# Surrogate-model predictions for possibly hypothetical materials

MgYCa (001) surface (space group I4mm) by ML-r2SCAN → workfunction 2.8 eV